Machine-learning estimates for possibly hypothetical materials (not simulated directly):

Al$_{3}$CaHf$_{3}$Ir$_{2}$ (P$\bar{6}$2m, No. 189) by ML-DFT-r2SCAN -> plasma frequency 3.54 eV
As$_{0.23}$Se$_{0.71}$S$_{0.06}$ glass by ML-r²SCAN+rVV10 (remark: a learned potential made the glass) -> E 13.0 GPa
Ce$_{3}$NpRb$_{3}$S$_{8}$(0001) slab (R$\bar{3}$m, No. 166) by ML-r²SCAN+rVV10 -> surface energy σ 0.46 J/m^2
Ca0.5Pb0.5TiO3/Ba0.5Sr0.5TiO3 on Sr0.5Pb0.5Zr0.75Ti0.25O3(001) by an ML model of a dielectric-dependent hybrid with spin–orbit coupling (remark: this method failed a lab check) -> E$_{v}$(first layer) - E$_{v}$(second layer) 0.78 eV